# Neural-network predictions

Q: What does ML-r2SCAN+rVV10 give for the monolayer molybdenum ditelluride/silver(110) interface?
A: The unrelaxed separation energy per unit area is 0.80 J/m2.

Q: What does ML-r²SCAN give for the LaB(100) surface (Pnma, #62)?
A: The work function Φ is 2.50 eV.

Task: estimate the ML-r²SCAN result for the Tm4BaO7(111) surface (Cmcm, #63).
Answer: γ_surf 1.11 J/m2

Q: What does ML-r²SCAN give for the AgCaSeF(111) surface (P4/nmm, #129)?
A: The γ_surf is 0.58 J/m2.

Task: estimate the ML-r2SCAN+rVV10 result for amorphous Ge0.52Se0.27Sb0.13Te0.08 (remark: a learned potential made the glass).
Answer: density (d) 5.20 g/cc

Q: What does ML-r²SCAN give for the amorphous SiO2/HfO2 interface modified by an oxide layer of 50 at.% Sc and 50 at.% Pm on a cation basis (remark: a learned potential made the glass; this method failed a lab check; the HfO2 is largely crystalline)?
A: The Vt shift is -0.359 V.

Q: What does ML-r2SCAN+rVV10 give for a film of CsCl-type HoMg(110) on fcc copper(111), lattice match 2 (remark: this method failed a lab check)?
A: The ideal work of separation (W_sep) is 2.92 J/m2.

Task: estimate the ML-r²SCAN result for amorphous Te0.64Si0.24Ge0.12 (remark: a learned potential made the glass).
Answer: εs 13.4

Q: What does ML-r²SCAN give for the MgY/AlGaN2(000-1) interface?
A: The γ_int is -0.75 J/m2.

Q: What does ML-r2SCAN+U give for BaMoP2S8 (P-1, #2)?
A: The effective mass (holes) is 3.3 m_e.

Q: What does ML-r²SCAN give for the (21-31) surface of CaY7Al8O24 (Pm-3m)?
A: The γ_surf is 1.72 J/m2.

Q: What does ML-r2SCAN+rVV10 give for a neutral tellurium vacancy (V_Te) in ZnK2GeTe4 (I-42m, #121) (Te-rich)?
A: The defect formation enthalpy ΔHf is 1.44 eV.

Q: What does ML-r²SCAN give for MoCsSbO6 (P-1, #2)?
A: The isotopically pure average lattice thermal conductivity at 300 K (r2SCAN, BTE) is 1.46 W/(m·K).

Task: estimate the ML-r²SCAN result for a neutral gallium vacancy (V_Ga) in Ag3Ga2Zn3Y6 (C2/m, #12) (Ga-rich).
Answer: defect formation enthalpy ΔHf 2.22 eV

Task: estimate the ML-r2SCAN+U result for MoNi2O5 (P1, #1) (remark: without LO-TO splitting).
Answer: highest optical phonon frequency at Γ 888 1/cm

Q: What does ML-r²SCAN give for an isolated Au solute atom in aluminum (Al) (P63/mmc, #194)?
A: The solution enthalpy referenced to the pure solute element is -0.35 eV.